A fitted model's guesses (not first-principles results):

With ML-r2SCAN+rVV10, we obtain for the Li-terminated LiAlO2(101)–Pt3Sn(111) interface (remark: this method failed a lab check) a W_sep of 0.8 J m-2.
Calculations on the C/Si0.34375Ge0.65625 interface, pseudomorphic on Si(110) with ML-HSE06 with spin–orbit coupling (remark: this method failed a lab check) yield a band offset VBM(first layer) − VBM(second layer) of -1.1 eV.
With ML-r2SCAN, we obtain for ZrO2 with a CdW metal gate, interfacial oxygen 7 nm⁻² (remark: a learned potential made the glass; this method failed a lab check) an eWF of 4.6 eV.
Calculations on Mn4SrBa7Te4O8 (#62) with ML-r2SCAN+rVV10 yield a predicted band gap of 1.8 eV.
With ML-r2SCAN+rVV10 with HSE06 band edges, we obtain for the YOF(0001)–Re(0001) interface an electron barrier height of 3.0 eV.
With ML-r2SCAN, we obtain for glassy Fe-B-Si-Re (16 at.% B, 15 at.% Si and 12 at.% Re, balance Fe) (remark: a learned potential made the glass) a formation energy of 0.0 eV per atom.
With ML-r2SCAN on a learned potential's paths, we obtain for vacancy-mediated ytterbium self-diffusion in ytterbium rhodium germanide YbRh2Ge2 (#139) (path: the easiest) a migration energy barrier of 3.0 eV.
With ML-r2SCAN+rVV10, we obtain for the silver mercury indium sulfide AgHg2InS4 (#121) an average electron effective mass of 0.08 m0.